Machine-learning estimates, not calculations

Q: What does ML-predicted HSE give for a nearest-neighbor Si$_{In}$–Mn$_{i}$ pair in zincblende indium monophosphide (space group F$\bar{4}$3m, #216)?
A: The binding energy (positive if they attract) (Si_In(+1) + Mn_i(0) + e⁻ → Si_In–Mn_i(0)) is 0.15 eV.

Q: What does ML-estimated HSE give for a nearest-neighbor V$_{C}$–F$_{i}$ pair in cubic diamond (carbon)?
A: The binding energy (positive if they attract) (Fermi level at the conduction band's bottom) is 2.73 eV.

Q: What does ML-HSE give for a nearest-neighbor Re$_{Mo}$–N$_{i}$ pair in molybdenite (moly disulfide) (space group P6$_{3}$/mmc, #194)?
A: The binding energy (positive if they attract) (Fermi level at the conduction band's bottom) is 0.42 eV.

Task: estimate the surrogate HSE result for a nearest-neighbor Se$_{O}$–Cu$_{i}$ pair in alpha-quartz silicon(IV) oxide.
Answer: binding energy (positive if they attract) (Se_O(+1) + Cu_i(+1) → Se_O–Cu_i(+2)) 0.13 eV

Task: estimate the surrogate HSE result for a nearest-neighbor Ti$_{Hf}$–H$_{i}$ pair in monoclinic hafnium(IV) oxide.
Answer: binding energy (positive if they attract) (between neutral defects) 2.28 eV

Q: What does surrogate HSE give for Te on Ge's site next to interstitial vanadium (V, which isn't a vacancy) in diamond-cubic Ge (space group Fd-3m)?
A: The binding energy (positive if they attract) (between neutral defects) is 0.64 eV.

Q: What does ML-HSE give for a nearest-neighbor O$_{S}$–N$_{i}$ pair in cubic zinc monosulfide?
A: The binding energy (positive if they attract) (between neutral defects) is 0.76 eV.

Q: What does ML-HSE give for a nearest-neighbor Ti$_{Be}$–Ni$_{i}$ pair in bromellite (beryllium monoxide)?
A: The binding energy (positive if they attract) (Ti_Be(0) + Ni_i(-2) → Ti_Be–Ni_i(-2)) is 1.86 eV.